# Learned estimates of DFT results for possibly hypothetical materials

ML-HSE06 with spin–orbit coupling run on Zn0.875Mg0.125S0.25Te0.75/Al0.25Ga0.75As0.8125Sb0.1875, coherently strained to (001)-oriented GaAs (remark: this method failed a lab check) finished: conduction band lineup (second layer measured from the first layer) = -0.2 eV
ML-HSE run on RbPbBS3 (space group Pmm2) finished: predicted bandgap energy = 2.6 eV
ML-HSE run on TlCaPS4 (space group P21/m), (100) surface, from the bulk band edges finished: valence band maximum below the vacuum level = 5.9 eV
ML-r²SCAN run on La4ScSb5 (space group I4/m) finished: bulk modulus K = 57 GPa
ML-r²SCAN with hybrid band edges run on amorphous Ga0.6Zr0.4O1.7/4H-SiC (remark: a learned potential made the glass; this method failed a lab check) finished: conduction band lineup (insulator measured from the semiconductor) = -0.1 eV
ML-r²SCAN run on LiSr2IO6 (space group Pbcn), (101) facet, from the bulk band edges finished: valence band maximum below the vacuum level = 5.4 eV
ML-r²SCAN+rVV10 run on La2O3-TiO2-Nb2O5 glass (molar ratio 59.7:31.9:8.4) (remark: a learned potential made the glass) finished: elastic modulus (E) = 85 GPa
ML-HSE run on Ba2RaO3 (space group C2/c), (001) facet, from the bulk band edges finished: valence band maximum below the vacuum level = 3.8 eV
ML-HSE run on InGaP2 (space group I-42d), Mg_{In} (remark: further charges may be stable) finished: trap level E_t − E_v (0/−) = 0.0 eV
an ML model of the study of a defect (r²SCAN, against HSE06's band edges) run on CaSiO3 (space group C2/c), Cl_{i} (remark: further charges may be stable) finished: energy of formation of the defect with the Fermi energy at the gap centre, in the growth limit that favours it = 1.7 eV
ML-HSE run on Sn6H6Br2Cl2CuP4 (space group P21/c) finished: predicted bandgap energy = 1.6 eV
ML-r²SCAN run on MnSi3/amorphous HfO2, with 7 O/nm² at the interface (remark: a learned potential made the glass; this method failed a lab check) finished: effective metal work function = 4.0 eV
ML-HSE run on Ba2TaN3 (space group C2), (51-1) facet, from the bulk band edges finished: valence band maximum below the vacuum level = 3.2 eV
an ML model of a dielectric-dependent hybrid with spin–orbit coupling run on β-Ga2O3/β-AlIn0.25Ga0.75O3, coherently strained to (−201)-oriented β-In0.5Ga1.5O3 (remark: this method failed a lab check) finished: conduction band lineup (second layer measured from the first layer) = 0.7 eV
ML-r²SCAN+U run on MnAlTeO6 (space group C2/c), at 300 kelvin finished: κ_L (isotopically pure) = 10 W/m·K
ML-r²SCAN run on ternary skutterudite Co2Ge3Se3 finished: r2SCAN electronic dielectric constant = 18
ML-r²SCAN run on Y2Zn2PH2I5 (space group P-3m1) finished: E_f = -1.0 eV atom⁻¹
ML-RPBE run on TbFeO3 (space group Pnma), (121) surface finished: adsorption energy of atomic hydrogen at the GGA-RPBE level = -0.7 eV
ML-r²SCAN+rVV10 run on Se73Sb19As8 glass (remark: a learned potential made the glass) finished: elastic modulus (E) = 17 GPa
ML-r²SCAN+rVV10 with HSE06 band edges run on C2/m CuAl(10-1) on Pnma LaLuO3(111) (remark: this method failed a lab check) finished: n-type barrier height = 2.6 eV
ML-r²SCAN+rVV10 run on HgAl2SiP4 (space group P-42m) finished: E_f = -0.4 eV atom⁻¹
ML-r²SCAN run on Mg8PdBi2 (space group C2/m) finished: predicted bandgap energy = 0.0 eV
ML-r²SCAN with HSE06 band edges run on YF3 (space group P63/m), Mg_{Y}, in the growth environment that most promotes this defect (remark: further charges may be stable) finished: defect formation energy at mid-gap = -0.6 eV
ML-r²SCAN+rVV10 run on Ca2PbS3 (space group Immm) finished: m_h* = 0.4 m_0